NiAuB (space group Pmmn), (114) surface
functional: ML-r2SCAN
surface energy: 1.33 J/m²

Bi2PbCs3 (space group Ibam), (010) slab
functional: ML-r2SCAN+rVV10
surface energy: 0.20 J/m²

amorphous Ge26Sb2Te72
functional: an ML model of a learned potential
density: 5.38 g/cm³

Cu3Ni2La (space group P6/mmm)
functional: ML-r2SCAN
bulk modulus: 128 GPa

NbTa3Tl2O11 (space group C2221), (010) slab
functional: ML-r2SCAN
ionization energy: 6.43 eV

amorphous ZrO2 covered by PbZr
functional: ML-r2SCAN
remark: a learned potential made the glass
unrelaxed work of separation: 1.66 J/m²

AlCa2SrN3 (space group P21/c)
functional: ML-r2SCANh
predicted band gap: 3.26 eV

AuSn3Cu12Zr3K (space group P21)
functional: ML-r2SCAN
formation energy: -0.20 eV per atom

amorphous Sb40Al18Si7Te35
functional: ML-r2SCAN+rVV10
remark: a learned potential made the glass
density: 5.27 g/cm³

amorphous strontium calcium boron oxynitride (Sr0.8Ca0.11B0.09O0.418N0.418)
functional: ML-r2SCAN+rVV10
remark: a learned potential made the glass
Young's modulus: 41.6 GPa

Li3Sr18BaClO18F8 (space group C2/c), (001) slab
functional: ML-PBEsol
ionization energy: 3.90 eV

TiSeCl (space group P21/m)
functional: ML-r2SCAN+rVV10
formation energy: -1.62 eV per atom

HfCo2 in contact with ZnO(0001)
functional: ML-r2SCAN with HSE06 band edges
remark: this method failed a lab check
electron barrier: -0.78 eV

MgCd3Te4 (space group P-43m), interstitial Al
functional: an ML model of the study of a defect (r2SCAN+rVV10, against HSE06's band edges)
remark: further charges may be stable
defect's formation energy in mid-gap, under the growth that favours it: 1.92 eV

MgN2C2 (space group Pnnm), (100) slab
functional: ML-r2SCAN
ionization energy: 7.17 eV

Ca3Ba2O5 (space group P21/m)
functional: ML-r2SCAN
electron effective mass: 0.67 electron masses

Pm-3m LaB6(111) on P41212 TeO2(101)
functional: ML-r2SCAN+rVV10 with HSE06 band edges
remark: this method failed a lab check
electron barrier: 1.26 eV

tetragonal NbAs(001) on a rhombohedral CaSnF6(01-12) substrate
functional: ML-r2SCAN+rVV10
remark: this method failed a lab check
work of separation: 2.54 J/m²

ScGa3S6 (space group P-31c), (0001) surface, from the bulk band edges
functional: ML-r2SCAN+rVV10
ionization energy: 6.56 eV

PtCaAs (space group P213)
functional: ML-r2SCAN+rVV10
shear modulus: 20.8 GPa

P-4m2 InGaP2(001) [zincblende (100)] on P21/c Bi2O3(10-1)
functional: ML-r2SCAN+rVV10 with HSE06 band edges
valence offset (film less substrate): 1.38 eV

Os12Cs3O31 (space group Pm)
functional: ML-r2SCAN
shear modulus: 64 GPa

Li2Zr (space group Fd-3m)
functional: ML-r2SCAN
formation energy: 0.10 eV per atom

amorphous As21Ge22Si10Te35Se12
functional: ML-HSE06
remark: a learned potential made the glass
predicted gap without tail states: 1.53 eV